Surrogate-model predictions

Calculations on Nb₃Sn(110)/AuZn(110) with surrogate r2SCAN+rVV10 yield an interface separation energy of 3.92 J/m2.
With surrogate r2SCAN+rVV10, we obtain for Cr(100)/WC(10-11) an interface separation energy of 4.51 J/m2.
Calculations on AlB2-type YSi₂(11-20)/InGaN₂(010) [wurtzite (10-10)] with surrogate r2SCAN+rVV10 (remark: this method failed a lab check: work of separation) yield an interface separation energy of 1.96 J/m2.
Calculations on I4/mcm Ta5Si3(110) on I4/mmm VNi3(101) with surrogate r2SCAN+rVV10 yield an interface separation energy of 5.33 J/m2.
Calculations on BP(100)/SnO₂(100) with surrogate r2SCAN+rVV10 yield an interface separation energy of 2.06 J/m2.
With surrogate r2SCAN+rVV10, we obtain for Pt(110)/Co₂FeAl(110) an interface separation energy of 4.85 J/m2.
Calculations on ZrIr₃(111)/ZnO₂H₂(010) with surrogate r2SCAN+rVV10 (remark: this method failed a lab check: work of separation) yield an interface separation energy of 1.82 J/m2.
With surrogate r2SCAN+rVV10, we obtain for V(110)/fcc Co(100) an interface separation energy of 5.98 J/m2.
With surrogate r2SCAN+rVV10, we obtain for MgGeAs₂(100)/Ca₂Pt₃O₈(0001) an interface separation energy of 1.21 J/m2.
With surrogate r2SCAN+rVV10, we obtain for Mo₃Te₄(11-20)/AgInS₂(110) (remark: this method failed a lab check: work of separation) an interface separation energy of 0.47 J/m2.
Calculations on As(0001)/Cu₂GeTe₃(101) with surrogate r2SCAN+rVV10 yield an interface separation energy of 0.54 J/m2.
Calculations on PdS(101)/MgF₂(110) with surrogate r2SCAN+rVV10 yield an interface separation energy of 0.56 J/m2.
Calculations on hexagonal Co(0001)/cubic C(100) with surrogate r2SCAN+rVV10 (remark: this method failed a lab check: work of separation) yield an interface separation energy of 5.3 J/m2.
With surrogate r2SCAN+rVV10, we obtain for Nb₃Al₂C(100)/CaO(100) (remark: this method failed a lab check: work of separation) an interface separation energy of 1.41 J/m2.
Calculations on TaSe₃(10-1)/SrZn₂As₂(0001) with surrogate r2SCAN+rVV10 (remark: this method failed a lab check: work of separation) yield an interface separation energy of 0.33 J/m2.
Calculations on the Ti(0001)/TiSi₂(001) (C49 structure) interface with surrogate r2SCAN+rVV10 (remark: this method has passed no lab check, and failed one on pairs that react) yield a work of interfacial separation per unit area of 4.1 J/m2.